{"formula": "KMgBO3", "sg": "P213", "xc": "ML-r2SCAN meta-GGA", "isotopically pure average lattice thermal conductivity at 300 K (r2SCAN, BTE) [W/(m·K)]": 2.37}
{"formula": "KNaLiP7", "sg": "R3m", "case": "at 300 K", "xc": "ML-r2SCAN meta-GGA", "isotopically pure κph [W/(m·K)]": 0.57}
{"formula": "C₈H₁₀BaN₂O₇", "sg": "C2/c", "xc": "ML-r2SCAN meta-GGA", "isotopically pure average lattice thermal conductivity at 300 K (r2SCAN, BTE) [W/(m·K)]": 1.42}
{"formula": "Cu₂Ag₂TeO₆", "sg": "C2/m", "case": "T = 300 K", "xc": "ML-r2SCAN meta-GGA", "isotopically pure κph [W/(m·K)]": 6.1}
{"formula": "CdAl4As4S", "sg": "Imm2", "case": "temperature: 300", "xc": "ML-r2SCAN+rVV10", "isotopically pure average lattice thermal conductivity at 300 K (r2SCAN, BTE) [W/(m·K)]": 15.9}
{"formula": "MnN₂O₆", "sg": "P3̄1m", "case": "T = 300 K", "xc": "ML-r2SCAN+rVV10", "isotopically pure κph [W/(m·K)]": 3.7}
{"formula": "Ta3V9H16N4O32", "sg": "P21/m", "xc": "ML-r2SCAN meta-GGA", "isotopically pure average lattice thermal conductivity at 300 K (r2SCAN, BTE) [W/(m·K)]": 2.36}
{"formula": "huntite-type PrAl₃B₄O₁₂", "xc": "ML-r2SCAN meta-GGA", "isotopically pure average lattice thermal conductivity at 300 K (r2SCAN, BTE) [W/(m·K)]": 9.7}
{"formula": "Sc₂InZnAs₃Se", "sg": "Pmm2", "case": "temperature: 300", "xc": "ML-r2SCAN meta-GGA", "isotopically pure average lattice thermal conductivity at 300 K (r2SCAN, BTE) [W/(m·K)]": 5.5}
{"formula": "MgP₂", "sg": "I4₁22", "case": "temperature: 300", "xc": "ML-r2SCAN meta-GGA", "isotopically pure average lattice thermal conductivity at 300 K (r2SCAN, BTE) [W/(m·K)]": 11.3}
{"formula": "AuPbScNa₂O₄", "sg": "P2₁", "case": "T = 300 K", "xc": "ML-r2SCAN meta-GGA", "isotopically pure κph [W/(m·K)]": 2.45}
{"formula": "Cs2Na3In2Sb8As", "sg": "C2/c", "case": "temperature: 300", "xc": "ML-r2SCAN+rVV10", "isotopically pure average lattice thermal conductivity at 300 K (r2SCAN, BTE) [W/(m·K)]": 0.49}
{"formula": "Sr₆YAlB₆O₁₈", "sg": "P2₁", "xc": "ML-r2SCAN meta-GGA", "isotopically pure average lattice thermal conductivity at 300 K (r2SCAN, BTE) [W/(m·K)]": 1.66}
{"formula": "LuNaF₄", "sg": "I4₁/amd", "case": "T = 300 K", "xc": "ML-r2SCAN meta-GGA", "isotopically pure κph [W/(m·K)]": 2.91}
{"formula": "CuBS₂", "sg": "P2₁", "case": "temperature: 300", "xc": "ML-r2SCAN meta-GGA", "isotopically pure average lattice thermal conductivity at 300 K (r2SCAN, BTE) [W/(m·K)]": 1.94}
{"formula": "PdNiF₆", "sg": "R3̄", "case": "T = 300 K", "xc": "ML-r2SCAN+U", "isotopically pure κph [W/(m·K)]": 12.8}
{"formula": "Ba2LiAgPoTeF2", "sg": "P21", "xc": "ML-r2SCAN meta-GGA", "isotopically pure average lattice thermal conductivity at 300 K (r2SCAN, BTE) [W/(m·K)]": 0.92}
{"formula": "Zr₂Gd₂O₇", "sg": "P2₁/c", "case": "T = 300 K", "xc": "ML-r2SCAN meta-GGA", "isotopically pure κph [W/(m·K)]": 2.82}
{"formula": "HoLa2O4At", "sg": "P4/mmm", "case": "at 300 K", "xc": "ML-r2SCAN meta-GGA", "isotopically pure κph [W/(m·K)]": 5.4}
{"formula": "In₂₄MnAs₇Te₂₄", "sg": "P1", "case": "T = 300 K", "xc": "ML-r2SCAN+rVV10", "isotopically pure κph [W/(m·K)]": 1.98}
{"formula": "Cr₂Se₂S", "sg": "C2/c", "xc": "ML-r2SCAN+rVV10", "isotopically pure average lattice thermal conductivity at 300 K (r2SCAN, BTE) [W/(m·K)]": 9.9}
{"formula": "Sr₂PSe₄", "sg": "Ama2", "xc": "ML-r2SCAN meta-GGA", "isotopically pure average lattice thermal conductivity at 300 K (r2SCAN, BTE) [W/(m·K)]": 0.48}
{"formula": "CaZnSi₂N₄", "sg": "I4̄", "xc": "ML-r2SCAN meta-GGA", "isotopically pure average lattice thermal conductivity at 300 K (r2SCAN, BTE) [W/(m·K)]": 10.5}
{"formula": "In₇NaAs₆Te₂", "sg": "P4̄m2", "xc": "ML-r2SCAN meta-GGA", "isotopically pure average lattice thermal conductivity at 300 K (r2SCAN, BTE) [W/(m·K)]": 4.4}